Machine-learning estimates for materials that may not exist (not first-principles results)

Ti2Mn2VTcPt2 (space group P4/mmm, no. 123)
functional: ML-DFT-r2SCAN
intensity reflection coefficient at 450 nm: 55.9 %

Sc2Ni3Al (space group P-3m1)
functional: ML-DFT-r2SCAN
intensity reflection coefficient at 633 nm: 44.2 %

B12MoRu3 (space group P4/mmm, no. 123)
functional: ML-DFT-r2SCAN
imaginary part of the dielectric constant due to interband transitions at 5 eV: 11.5

SrFe3 (space group R-3m, no. 166)
functional: ML-DFT-r2SCAN
imaginary part of the dielectric constant due to interband transitions at 1.25 eV: 20.9

Mg2Ta2Al (space group I4/mmm, no. 139)
functional: ML-DFT-r2SCAN
largest principal plasma frequency: 5.50 eV

ZrTe5 (space group C2/m)
functional: ML-DFT-r2SCAN
unscreened free-electron (Drude) plasma energy: 1.39 eV

Pb3RhH4O (space group P4/mmm, no. 123)
functional: ML-r²SCAN+rVV10
ρ_calc: 9.1 g/cm³

La4GaAsO (space group Cmcm, no. 63)
functional: ML-r²SCAN+rVV10
imaginary part of the dielectric constant due to interband transitions at 1 eV: 24.3

Ca4CoTaO8 (space group Cmmm, no. 65)
functional: ML-DFT-HSE06
birefringence Δn: 0.039

Mg9Pt7O21 (space group P1)
functional: ML-r²SCAN+U shifted to the HSE06 gap
absorption threshold for vertical transitions at α = 10 μm⁻¹: 3.37 eV

La2Co2PdP4 (space group P4/nmm, no. 129)
functional: ML-DFT-r2SCAN
remark: probably metallic, and in good metals electrons carry most of the heat
amorphous limit of the lattice thermal conductivity: 1.02 W/(m·K)

Y(HHfO2)3 (space group R3m, no. 160)
functional: ML-DFT-r2SCAN
refraction index: 2.15

Ag2Pt3HfSe6 (space group Cm, no. 8)
functional: ML-DFT-r2SCAN
energy of cohesion: 4.31 eV atom⁻¹

ScSe2 (space group Fm-3m, no. 225)
functional: ML-DFT-r2SCAN
transverse wave speed cT: 1.74 km s⁻¹

CsNa2Pb2Br7 (space group Imm2)
functional: ML-r²SCAN + spin-orbit coupling
energy separation of the spin-split conduction bands: 127.8 meV

ThMg12Sc15Pd3Ru3 (space group Amm2, no. 38)
functional: ML-DFT-r2SCAN
ρ0λ along the best axis: 19.8 ×10⁻¹⁶ Ω m²

Na6ZnHg2Ge3S12 (space group I-4, no. 82)
functional: ML-r²SCAN + spin-orbit coupling
r2SCAN+SOC band gap: 2.38 eV

Mg3SiO (space group Pm-3m, no. 221)
functional: ML-r²SCAN + spin-orbit coupling
spin-splitting coefficient αCB: 0.0000 eV Å

Cs2KAlP2 (space group Ibam)
functional: ML-r²SCAN+rVV10 shifted to the HSE06 gap
photovoltaic efficiency limit of a 0.5 μm film from direct optical transitions: 15.4 %

Y2RhIr3In4 (space group P-4m2, no. 115)
functional: ML-DFT-r2SCAN
real part of the dielectric constant at a wavelength of 633 nm: -2.8

NiIn2S4 (space group C2/m, no. 12)
functional: ML-DFT-r2SCAN
site magnetic moment (max.): 1.44 Bohr magnetons

Yb6Mg2Ta9Cr8S16 (space group I4/mmm, no. 139)
functional: ML-vdW-DF3-opt2
electronic density of states at the Fermi level N(EF): 0.553 per eV per atom

Sr4Mn3In2Pd3Pt6 (space group Fm-3m)
functional: ML-DFT-r2SCAN
electronic density of states at the Fermi level N(EF): 0.321 per eV per atom

(100)-oriented TlEuMo2O8 surface (space group P4/nnc, no. 126), from the bulk band edges
functional: ML-DFT-r2SCAN
electron affinity (EA): 6.50 eV